Ba3V2O8 (01-12)/ScAuSn (110) interface by ML-r2SCAN+rVV10 with HSE06 band edges => ΔEv (film relative to the substrate) -4.6 eV
amorphous Hf59Si30La11 oxide by ML-r2SCAN with HSE06's shift (remark: a learned potential made the glass; this method failed a lab check) => estimated band gap energy by the Tauc method 5.8 eV
Pd12I5Br2Cl5O6 [I-4m2] by ML-HSE06 => optical permittivity ε_opt 5.8
CuMn3Al8O16 [R3m, No. 160] by ML-r2SCAN+U => estimated Eg 0.6 eV
K2NaSmCl6 [R-3, No. 148] by ML-r2SCAN+rVV10 => bulk modulus K 21 GPa
C2/c Ta2O5(100) on I41/a SrAu2O4(110) by ML-r2SCAN+rVV10 (remark: this method failed a lab check) => work of separation 1.8 J/m2
HfMo2O8 [P-3m1, No. 164], molybdenum–hafnium anti-site defect pair, charge: 0 by ML-r2SCAN+rVV10 => energy required to interchange two atoms on nearby lattice sites 3.4 eV
Nb6Al9In3Ga16 [R-3m, No. 166], (10-17) surface plane by ML-r2SCAN => E_surf 1.1 J/m2
MgScAu6 [P-3c1, No. 165] by ML-r2SCAN, quasi-harmonic to first order => αV/3 at 300 K (r2SCAN) 17 ppm/K
Pb (111)/YAlO3 (100) (orthorhombic perovskite structure) interface by ML-r2SCAN+rVV10 with HSE06 band edges => electron barrier height 3.1 eV
Cu2CdGeTe4 [I-42m, No. 121], point defect N_Te by ML-DD-RSH-CAM (remark: further charges may be stable) => (0/1−) acceptor level above the valence band 0.0 eV
CaSO4 [Cmcm, No. 63], point defect O_i by ML-HSE06 (remark: further charges may be stable) => (1+/0) donor level above the valence band 1.4 eV
YN (100)/trigonal SiO2 (01-11) interface by ML-r2SCAN+rVV10 with HSE06 band edges => ΔEv (film relative to the substrate) 3.4 eV
C13H8CuN4O6 [P-1, No. 2], point defect O_i by ML-DD-RSH-CAM (remark: further charges may be stable) => (0/1−) acceptor level above the valence band 3.6 eV
NaGaH3BP2O10 [C2/c, No. 15] by ML-r2SCAN => bulk modulus K 76 GPa
Ag2ZnS2 [C2/m] by ML-DD-RSH-CAM with spin-orbit coupling => estimated Eg 2.1 eV